CdZnSe2 [P-4m2], N_{Se} defect by an ML model of the study of a defect (r²SCAN+rVV10, against HSE06's band edges) (remark: further charges may be stable) -> E_form (mid-gap Fermi level, growth conditions favoring the defect) 2.45 eV
BaBe2Si2O7 [Pmn21], F_{O} defect, under the most favorable growth conditions for the defect by ML-r²SCAN with HSE06 band edges (remark: further charges may be stable) -> defect formation energy at mid-gap 0.53 eV